# Machine-learning estimates for materials that may not exist (not simulated directly)

With ML-r2SCAN meta-GGA, we obtain for Rb4In2Cr3Hf3Te16 in P2 a shear modulus of 11.4 GPa.
Calculations on Zr2In9Hg3Ru3W3 in I222 with ML-GGA-PBEsol yield a formation energy of -0.05 eV/atom.
With ML-r2SCAN+rVV10, we obtain for a (190) slab of Be2GaAsS2 in Cmc2_1 a surface energy of 0.78 J/m2.
With ML-r2SCAN meta-GGA, we obtain for Mn3FeNi6 in C2/m a predicted band gap of 0.00 eV.
With ML-r2SCAN+rVV10, we obtain for bilayer PbO (remark: this method failed a lab check) a work of separation of 0.352 J/m².
With ML-r2SCAN meta-GGA, we obtain for ZnInAg7Te in P4/mmm a resistivity at 300 K of 13.7 μΩ cm.
Calculations on BeY2C2 in R3m with ML-r2SCAN meta-GGA yield a predicted band gap of 0.00 eV.
With ML-HSE06 hybrid DFT, we obtain for the Sb(Ge) defect in Sr7GeN6 in Pbcn (remark: further charges may be stable) a transition level above valence band (+1/0) of 2.21 eV.
Calculations on LaScPd2Zn2 in P-3m1 with ML-r2SCAN meta-GGA yield a bulk modulus of 89 GPa.
Calculations on CaBiTaO5 in P21/c with ML-r2SCAN meta-GGA yield a bulk modulus of 74 GPa.
Calculations on NbTaCaC in P-3m1 with ML-r2SCAN meta-GGA yield a plasma frequency of 3.15 eV.
Calculations on Cu (110)/monolayer PdSe2 with ML-r2SCAN+rVV10 with HSE06 band edges (remark: this method failed a lab check) yield an electron barrier of 0.87 eV.
Calculations on CsSmS2 in P63/mmc with ML-HSE06 hybrid DFT (remark: 4f levels left out) yield a predicted band gap of 3.07 eV.
Calculations on migration of the nitrogen interstitial in Re3N in P-6m2 (path: the easiest) with ML-r2SCAN on a learned potential's paths yield a migration barrier of 1.71 eV.
Calculations on a (0001) slab of KNa3(SeO3)2 in P-3 with ML-r2SCAN meta-GGA yield an ionization potential of 4.60 eV.
With ML-r2SCAN with HSE06 band edges, we obtain for the W(Sb) defect in K3SmSb2 in Ia-3 (remark: further charges may be stable; 4f levels left out) a transition level above valence band (0/-1) of 1.46 eV.